Estimated by a model fitted to DFT

1. Fm-3m Pt(100) on Fddd Ag2SO4(011): ML-estimated r2SCAN+rVV10 (remark: this method failed a lab check: work of separation) interface separation energy 1.28 J/m^2
2. ThCu2P2 (0001) (P-3m1) with a ZrRu (111) (Pm-3m) overlayer: ML-estimated r2SCAN+rVV10 (remark: this method failed a lab check: work of separation) interface separation energy 2.98 J/m^2
3. I4/mcm CuAl2(101) on Cmce KO(111): ML-estimated r2SCAN+rVV10 (remark: this method failed a lab check: work of separation) interface separation energy 0.48 J/m^2
4. Nb (110) on a MoSi-ended Mo3Si (001) (A15 structure) substrate: ML-estimated r2SCAN+rVV10 (remark: this method has passed no lab check, and failed one on pairs that react) work of interfacial separation per unit area 4.51 J/m^2
5. Pm-3m TiIr3(111) on I4/mmm Gd2BiO2(001): ML-estimated r2SCAN+rVV10 interface separation energy 3.4 J/m^2
6. GaN (11-20) (P63mc) with an ErMg (110) (Pm-3m) overlayer: ML-estimated r2SCAN+rVV10 (remark: this method failed a lab check: work of separation) interface separation energy 2.76 J/m^2
7. P6/mmm ThNi2(10-10) on Cmcm NbB(111): ML-estimated r2SCAN+rVV10 interface separation energy 5.02 J/m^2
8. W (111) (Im-3m) with a Li (111) (Im-3m) overlayer: ML-estimated r2SCAN+rVV10 interface separation energy 2.63 J/m^2
9. Mo (111) (Im-3m) with a Tl (10-10) (P63/mmc) overlayer: ML-estimated r2SCAN+rVV10 interface separation energy 2.22 J/m^2
10. P63/mmc Zr(0001) on P41212 SiO2(100): ML-estimated r2SCAN+rVV10 (remark: this method failed a lab check: work of separation) interface separation energy 2.98 J/m^2
11. LaNbO4 (22-1) (C2/c) with a ZrTe5 (010) (Cmcm) overlayer: ML-estimated r2SCAN+rVV10 (remark: this method failed a lab check: work of separation) interface separation energy 0.36 J/m^2
12. SiC (110) (F-43m) with a ZrMo2 (111) (Fd-3m) overlayer: ML-estimated r2SCAN+rVV10 (remark: this method failed a lab check: work of separation) interface separation energy 4.02 J/m^2
13. Ta2B (001) (I4/mcm) with a Cd (0001) (P63/mmc) overlayer: ML-estimated r2SCAN+rVV10 interface separation energy 2.49 J/m^2
14. TlF3 (010) (Pnma) with an Ag3Sn (021) (Pmmn) overlayer: ML-estimated r2SCAN+rVV10 (remark: this method failed a lab check: work of separation) interface separation energy 1.14 J/m^2
15. InN (11-20) (P63mc) with a Ni3Se2 (10-11) (R32) overlayer: ML-estimated r2SCAN+rVV10 (remark: this method failed a lab check: work of separation) interface separation energy 1.73 J/m^2
16. TaB2 (10-12) (P6/mmm) with a Pt (111) (Fm-3m) overlayer: ML-estimated r2SCAN+rVV10 interface separation energy 4.74 J/m^2
17. Fm-3m Cu(100) on Pm-3m LaAlO3(100): ML-estimated r2SCAN+rVV10 (remark: this method failed a lab check: work of separation) interface separation energy 1.31 J/m^2
18. Pd3B (001) (Pnma) with a HfSi (110) (Pnma) overlayer: ML-estimated r2SCAN+rVV10 interface separation energy 3.48 J/m^2
19. Cr2AlC (0001) (P63/mmc) with a Cd (0001) (P63/mmc) overlayer: ML-estimated r2SCAN+rVV10 interface separation energy 2.56 J/m^2
20. SrCN2 (01-12) (R-3m) with a LaSn3 (110) (Pm-3m) overlayer: ML-estimated r2SCAN+rVV10 (remark: this method failed a lab check: work of separation) interface separation energy 0.69 J/m^2
21. LaRu2 (111) (Fd-3m) with a Pd2Si (0001) (P-62m) overlayer: ML-estimated r2SCAN+rVV10 interface separation energy 2.78 J/m^2
22. HoRh (111) (Pm-3m) with an Y5Ge3 (10-10) (P63/mcm) overlayer: ML-estimated r2SCAN+rVV10 interface separation energy 3.05 J/m^2
23. R-3c ScBO3(10-14) on P63mc MgTe(10-10): ML-estimated r2SCAN+rVV10 interface separation energy 0.85 J/m^2
24. Ba2HfS4 (001) (I4/mmm) with a Zr3Si (100) (P42/n) overlayer: ML-estimated r2SCAN+rVV10 (remark: this method failed a lab check: work of separation) interface separation energy 1.34 J/m^2